Estimates for ideal, clean interfaces

compound & theory & work of separation [J/m²] \\
\hline
Ccce AuSn4(110) on Fm-3m TiN(100) & ML-estimated r2SCAN+rVV10 & 0.94 \\